Surrogate-model predictions

Crystal & Symmetry & Case & Theory & Remark & Result \\
\hline
monoclinic ZrO2 & P21/c & C on Zr's site next to Sc on Zr's site & ML-predicted DFT-HSE06 & shallow levels aren't counted & (2+/1+) CTL above the VBM 0.61 eV \\
monoclinic HfO2 & P21/c & Ta on Hf's site next to interstitial Ni & ML-predicted DFT-HSE06 & shallow levels aren't counted & (1+/0) CTL above the VBM 4.41 eV \\
4H-silicon carbide & - & Vac(Si)-Ba(Si) & estimated DFT-HSE06 & shallow levels aren't counted & acceptor ionization energy (0/1-) 1.5 eV \\
quartz (silicon dioxide) & P3221, no. 154 & Be(i)-Ga(O) & ML-estimated DFT-HSE06 & shallow levels aren't counted & (5+/4+) CTL above the VBM 0.64 eV \\